Estimates for ideal, clean interfaces

With surrogate r²SCAN+rVV10, we obtain for cubic LaSe(100) grown on tetragonal Nb4N5(001) a W_sep of 1.61 J m⁻². Calculations on cubic YH2(110) grown on bcc Nb(110) with surrogate r²SCAN+rVV10 yield a W_sep of 2.03 J m⁻². With surrogate r²SCAN+rVV10, we obtain for trigonal TiSe2(0001) grown on rhombohedral MgPSe3(0001) (remark: this method failed a lab check: work of separation) a W_sep of 0.3 J m⁻². Calculations on P4/nmm HfSiS(001) on Pm-3m HfRu(110) with surrogate r²SCAN+rVV10 yield a W_sep of 1.87 J m⁻². Calculations on cubic ErSb(100) grown on hexagonal Ta3AlC2(0001) with surrogate r²SCAN+rVV10 yield a W_sep of 2.51 J m⁻². Calculations on body-centered tetragonal In(101) grown on cubic BP(110) with surrogate r²SCAN+rVV10 (remark: this method failed a lab check: work of separation) yield a W_sep of 1.27 J m⁻². With surrogate r²SCAN+rVV10, we obtain for P63/mmc NiSb(10-10) on C2/m In2Ge2O7(010) (remark: this method failed a lab check: work of separation) a W_sep of 0.84 J m⁻². Calculations on hexagonal ZrNi3(10-11) grown on tetragonal TmOI(001) with surrogate r²SCAN+rVV10 (remark: this method failed a lab check: work of separation) yield a W_sep of 1.01 J m⁻². With surrogate r²SCAN+rVV10, we obtain for orthorhombic perovskite NaMgF3(010) grown on TiO2(112) (I4_1/amd) a W_sep of 1.14 J m⁻². Calculations on tetragonal Mn2Au(110) grown on hexagonal BaAg5(10-10) with surrogate r²SCAN+rVV10 yield a W_sep of 1.77 J m⁻². With surrogate r²SCAN+rVV10, we obtain for fcc Ag(110) grown on monoclinic HgCdO2(11-1) (remark: this method failed a lab check: work of separation) a W_sep of 1.2 J m⁻². With surrogate r²SCAN+rVV10, we obtain for tetragonal W5Si3(100) grown on anti-Ruddlesden–Popper Ca4Bi2O(001) (remark: this method failed a lab check: work of separation) a W_sep of 1.49 J m⁻². With surrogate r²SCAN+rVV10, we obtain for Fm-3m Na2O(110) on P41212 SiO2(100) a W_sep of 3.26 J m⁻². With surrogate r²SCAN+rVV10, we obtain for trigonal Mg3Nb6O11(01-12) grown on rock-salt LiI(100) a W_sep of 0.8 J m⁻². Calculations on δ-Ni2Si(001) grown on tetragonal BaO2(001) with surrogate r²SCAN+rVV10 (remark: this method failed a lab check: work of separation) yield a W_sep of 3.41 J m⁻². With surrogate r²SCAN+rVV10, we obtain for R-3m AgScO2(0001) on I41/a SrWO4(001) a W_sep of 0.67 J m⁻². Calculations on hexagonal MoN(10-10) grown on cubic SrTl(100) with surrogate r²SCAN+rVV10 yield a W_sep of 1.94 J m⁻². Calculations on P63/mmc Sr(10-10) on Pm-3m TmTl(100) with surrogate r²SCAN+rVV10 yield a W_sep of 1.74 J m⁻². Calculations on quartz-type GeO2(0001) covered by Os(0001) with surrogate r²SCAN+rVV10 (remark: this method failed a lab check: a work of adhesion's change between two substrates) yield a W_sep of 0.68 J m⁻². With surrogate r²SCAN+rVV10, we obtain for pyrochlore Bi2Ru2O7(110) grown on cubic Fe(110) a W_sep of 3.16 J m⁻². Calculations on fcc Co(111) grown on fcc Ag(111) with surrogate r²SCAN+rVV10 yield a W_sep of 2.69 J m⁻². With surrogate r²SCAN+rVV10, we obtain for orthorhombic BaAg2(011) grown on fcc Ag(111) a W_sep of 1.46 J m⁻². Calculations on P42/mcm AgTaF6(001) on P4/nmm NaMgAs(001) with surrogate r²SCAN+rVV10 yield a W_sep of 1.17 J m⁻². Calculations on Nb-terminated Nb2AlC(0001) covered by Li(110) with surrogate r²SCAN+rVV10 (remark: this method has passed no lab check, and failed one on pairs that react) yield a W_sep of 2.4 J m⁻². Calculations on fcc Au(110) grown on monoclinic Hf2Te(001) with surrogate r²SCAN+rVV10 yield a W_sep of 1.74 J m⁻². With surrogate r²SCAN+rVV10, we obtain for P63/mmc Er(10-10) on P-3m1 TiTe2(0001) a W_sep of 1.95 J m⁻². With surrogate r²SCAN+rVV10, we obtain for Sn-terminated SrSnO3(010) covered by Os(0001) (remark: this method failed a lab check: a work of adhesion's change between two substrates) a W_sep of 2.35 J m⁻². With surrogate r²SCAN+rVV10, we obtain for NaCl-type ThGe(100) grown on hexagonal Ru(10-10) a W_sep of 3.95 J m⁻². With surrogate r²SCAN+rVV10, we obtain for γ′-Cu3Al(100) grown on rhombohedral Ti2O3(0001) a W_sep of 2.06 J m⁻². Calculations on tetragonal TiAl3(101) grown on rhombohedral AgInO2(01-12) with surrogate r²SCAN+rVV10 (remark: this method failed a lab check: work of separation) yield a W_sep of 2.62 J m⁻². With surrogate r²SCAN+rVV10, we obtain for orthorhombic Ir2Si(001) grown on cubic LaRu2(100) a W_sep of 3.79 J m⁻². Calculations on Y2SiO5(001) covered by Re(0001) with surrogate r²SCAN+rVV10 (remark: this method failed a lab check: a work of adhesion's change between two substrates) yield a W_sep of 1.06 J m⁻².